At the ML-HSE level, monoclinic K3WN3 (space group C2/m, monoclinic) shows a predicted band gap of 2.79 eV.
At the ML-HSE level, CsCe2Cl6 (space group C2/m) shows a predicted band gap of 0.16 eV.
At the ML-HSE level, tetragonal TiGeBi (space group P4/nmm, tetragonal) shows a predicted band gap of 0.00 eV.
At the ML-HSE level, monoclinic TlYW2O8 (space group C2/c, monoclinic) shows a predicted band gap of 4.22 eV.
At the ML-HSE level, hexagonal MgBe3Te4 (space group P6_3, hexagonal) shows a predicted band gap of 2.92 eV.
According to ML-DD-r2SCANH with spin-orbit coupling, MgCaO2 (space group I-42d) has a predicted band gap of 6.78 eV.
According to ML-HSE, orthorhombic Ac3ScP4 (space group F222, orthorhombic) has a predicted band gap of 0.70 eV.
According to ML-HSE06 with spin-orbit coupling, rhombohedral LiScSe2 (space group R-3m, rhombohedral) has a predicted band gap of 1.84 eV.
According to ML-HSE, monoclinic NaLi3Nb2HgO8 (space group C2/c, monoclinic) has a predicted band gap of 4.22 eV.
At the ML-HSE level, tetragonal TaNiPd6 (space group P4mm, tetragonal) shows a predicted band gap of 0.00 eV.
According to ML-HSE, monoclinic KCr3S5 (space group C2/m, monoclinic) has a predicted band gap of 2.15 eV.
At the ML-HSE level, HfTi4N (space group C2/c) shows a predicted band gap of 0.00 eV.